# ML estimates for possibly hypothetical materials (not first-principles results)

When Li2EuGeS4 [I-42m, tetragonal] is calculated with ML-HSE06 hybrid DFT, the estimated bandgap is 2.21 eV. We ran ML-r2SCAN meta-GGA on Sc4V6N9 [I4, tetragonal] and found that its shear modulus is 167 GPa. When amorphous Ga40Se32Te28 is calculated with ML-r²SCAN+rVV10 (remark: a learned potential made the glass), the mass per unit volume is 5.05 g cm⁻³. We ran ML-r2SCAN meta-GGA on Sr2TmSbO6 [P2_1/c, monoclinic] (at 300 K) and found that its κL (isotopically pure) is 3.8 W/m-K. We ran ML-r²SCAN+rVV10 on B-terminated VB2(0001) (aluminium diboride structure) covered by Ba(110) (remark: this method failed a lab check) and found that its work of separation (WoS) is 2.83 J m⁻². When KReO4 (potassium perrhenate) [Cmc2_1, orthorhombic] is calculated with ML-PBE0, the estimated bandgap is 5.86 eV. We ran ML-r2SCAN meta-GGA on a neutral vacant Sr site (Va_Sr) in SrPt2Au2 [P4/nmm, tetragonal] (Sr-rich) and found that its E_form is 4.36 eV. We ran ML-r2SCAN meta-GGA on the (110) surface of CeGa6Pb2O15 [P-4b2] (from the bulk band edges) and found that its ionisation energy is 7.25 eV. We ran ML-r²SCAN+rVV10 on amorphous Sb39Ge43S18 (remark: a learned potential made the glass) and found that its Young's modulus is 43.9 GPa. When a neutral vacant Ca site (Va_Ca) in Ca3La2Cu6 [R-3m, rhombohedral] (Ca-rich) is calculated with ML-r²SCAN+rVV10, the E_form is 1.62 eV. We ran ML-r²SCAN+rVV10 with HSE06 band edges on the cubic V3Sn(111)/Nd2Te3(0001) (R-3m) interface (remark: this method failed a lab check; 4f levels left out) and found that its electron Schottky barrier is 0.28 eV. When the Td-WTe2–ML SnSe2 interface is calculated with ML-r²SCAN+rVV10, the unrelaxed W_sep is 0.25 J m⁻². We ran ML-r2SCAN meta-GGA on the Sn impurity in Ti at T = 500 K and found that its free energy of solute segregation to grain boundaries is -0.24 eV. We ran ML-r²SCAN+rVV10 on an IrZn3Bi8(100) slab [P2/m, monoclinic] and found that its vacuum work function is 4.19 eV. When Pt2BS7F24 [Pm] is calculated with ML-HSE06+D3, the estimated bandgap is 1.28 eV. We ran ML-r²SCAN+rVV10 on amorphous Ti74Al19Zr7 oxide (remark: a learned potential made the glass) and found that its formation energy is -3.31 eV atom⁻¹.